| crystal | space group | functional | remark | result |
|---|---|---|---|---|
| Zn4Sn2Sb3Ir3 (101) surface | #2 | an ML model of the study of adsorption in HSE06+D4 (starting from r2SCAN's structures) | - | S adsorption energy (HSE06+D4) -1.14 eV |
| AsRu6Al (113) surface | #123 | ML-DFT-r2SCAN | - | ΔE_CO* (r2SCAN) -2.18 eV |
| amorphous La47Hf36Te10Pb7 oxide | - | ML-r2SCAN with HSE06's shift | a learned potential made the glass; this method failed a lab check | estimated optical band gap E_g from the Tauc plot 4.01 eV |
| yttrium tantalate (YTaO4) | #15 | ML-DFT-r2SCAN | - | hole effective mass 2.17 m₀ |